Estimates, from a fitted model

Columns: ML-estimated E_g [electron volts]; ML-estimated maximum zone-centre phonon frequency [cm^-1]; ML-estimated shear modulus [GPa]
YbZnAsO: 1.28 428 38.3
Cs6Cr4HgBr20: 1.88 269 7.2
Hf0.36Ti0.64Se2: 0.21 281 23.3
InP$_{0.8}$Sb$_{0.2}$: 0.91 319 30.4
Zr$_{0.8}$Ce$_{0.2}$O$_2$: 3.64 731 79
Zn0.19Fe0.81S: 1.22 379 28.2
PbI$_{0.9}$F$_{0.1}$Br: 2.79 185 8.7
Ni$_6$Ge$_6$O$_{24}$H$_{12}$ (space group R-3): 4.13 2408 48.1
In0.02C0.98N: 4.05 1699 109
Ca$_3$Y$_2$Co$_2$O$_9$: 1.85 708 62
SrHf$_{0.26}$Ti$_{0.74}$O$_3$: 3.29 775 104
Rb$_3$Cd$_2$Cl$_7$: 4.88 256 10.4
La$_2$SiO$_4$Se: 3.31 878 48.5
Ca$_{0.99}$Sr$_{0.01}$MnO$_3$: 1.51 740 103
RbTmCdTe3: 1.78 169 12.7
CsInBr$_3$: 2.32 191 7.5
Li$_2$RuSeO$_6$: 1.93 893 39.1
AlB$_4$N$_5$: 6.01 1199 204
W$_{0.85}$Mo$_{0.15}$Se$_2$: 1.61 334 37.0
Ru$_{0.3}$Ir$_{0.7}$Se$_2$: 0.61 267 51
Os0.4Re0.6O2: 0.38 754 111
Co$_2$Cu$_3$Se$_6$O$_{18}$: 2.93 866 25.5
GaInZn$_{0.95}$Cd$_{0.05}$Se$_4$: 2.17 252 22.4
BeO$_7$Si$_2$Sr$_2$: 7.34 1079 57